NdGaO₃(001) [Pnma] on top of Ge(100) [Fd3̄m], coincidence cell 3 by ML-r2SCAN+rVV10 with HSE06 band edges (remark: 4f levels left out) -> VBO (NdGaO₃ − Ge) -4.02 eV
amorphous C55Y25Hf20 oxynitride with 42% N by ML-r2SCAN with HSE06's shift (remark: a learned potential made the glass; this method failed a lab check) -> predicted E_Tauc 3.88 eV
Hf₅C₄O [R3̄m, no. 166] by ML-r²SCAN -> bulk resistivity at room temperature 36.1 μΩ·cm
Ga₂₉.₃Nb₅.₆Si₁.₁Ta₁.₁O₆₂.₉ glass by ML-r2SCAN+rVV10 (remark: a learned potential made the glass) -> density 5.07 g/cm3
Cu2BeSiSe4 [I-42m], Au on Se's site by ML-HSE (remark: further charges may be stable) -> (0/-1) thermodynamic transition level above the valence band edge 0.84 eV
AuAl2 on CdS(0001) by ML-r²SCAN -> interfacial energy per unit area (γ_int) 0.25 J/m²
Ta5MoTe4 [Cmmm], (041) surface by ML-r²SCAN -> r2SCAN Ead(OOH) 3.18 eV
CsCeP₂S₆ [P2₁/c, no. 14] by ML-HSE -> predicted band gap Eg 3.71 eV
(101̄4)-oriented Ga₃SbSe₆ surface [R3̄m, no. 166] by ML-r2SCAN+rVV10 -> VBM depth below vacuum 5.50 eV
Ga₂₁.₂In₉.₆Sn₇.₇O₆₁.₅ glass by ML-r2SCAN+rVV10 (remark: a learned potential made the glass) -> density 6.04 g/cm3
Co₂WMg [Fm3̄m, no. 225] by ML-r²SCAN -> Drude plasma energy ħΩ_p 3.41 eV
TiO₂(100) [P4₂/mnm] on top of ScAlN₂(110) [Pmc2₁] [wurtzite (10-10)], coincidence cell 3 by ML-r2SCAN+rVV10 with HSE06 band edges -> VBO (TiO₂ − ScAlN₂) -1.22 eV